Estimates, from a fitted model

# ML-estimated E_g [eV]; ML-estimated thermal conductivity [W/(m K)]; ML-estimated polycrystalline bulk modulus [GPa]; ML-estimated static dielectric constant; ML-estimated Debye temperature [K]
Ag2TiSe3 0.65 0.35 50 29 169
P-1 Fe2Y2O5 2.26 3.0 140 16 431
C2/m Ho4Si(SeO)4 2.04 1.7 90 16 284
K2Cu4B4O11 2.45 4.5 43 6.0 350
ZnH5Ge6Br2N2 2.26 1.7 22 9 226
Pb0.86Sr0.14S 1.12 0.8 50 100 206
Tl0.6K0.4GaS2 2.77 1.0 28 15 201
Nb0.2Tb0.8ReS4 0.96 2.4 63 17 260
InGaCd4O7 2.39 6.2 140 11 321
KZn2BCl1.97O3F0.03 6.39 2.3 28 4.8 251
Fm-3m Rb1.6Cs0.4WCl6 1.74 1.0 14 5.9 145
AgSnBiS4 1.12 0.59 53 35 210
Cs2SnI0.46Cl5.54 3.55 0.60 11 6.5 129
Fe0.11Ni0.89O 3.74 13 190 13 583
AgGa0.1In0.9Te2 1.02 1.3 36 11 159
BTa(BaO3)2 4.14 2.6 100 23 346
CeFe4P11.52Pt0.48 0.08 11 150 32 625
EuTlS2O8 2.83 2.4 47 10 278
RbFe(SeO3)2 2.61 2.0 36 10 269
LiPrS3 2.05 1.3 54 18 304
CsGdCdS3 3.51 1.0 30 12 196
PrMgAgAs2 0.74 1.8 62 23 275
Sb0.14Bi1.86S3 1.26 0.73 36 80 190
LiHoMo2O8 3.81 2.8 90 11 354
Fm-3m Cd0.98Zn0.02O 2.46 6.3 150 19 348
Ca0.22Mg0.78Ga2O4 5.15 6.2 170 11 575
NaCsO 2.85 1.2 29 12 197
Zn2.75Ni0.25P2 1.11 2.4 80 19 349
La3MoBr3O6 3.12 1.5 71 16 276
LaMo0.05W0.95N3 1.28 5.7 160 42 384
Eu3HoWO9 3.08 2.5 150 20 383
Li4.37Al0.089Ga0.801Sn0.24Se4 2.71 1.8 33 9 268